Estimated by a model fitted to DFT

W on the Hf sublattice and the K_Hf substitutional defect side by side in monoclinic HfO2 was studied in ML-predicted HSE06 (remark: shallow levels aren't counted), where its transition level for -1/-2 relative to the VBM equals 3.62 eV.
Within ML-estimated HSE06, the Bi_C-O_Si pair in 4H-SiC is found to have a binding energy when E_F lies at mid-gap of 2.65 eV.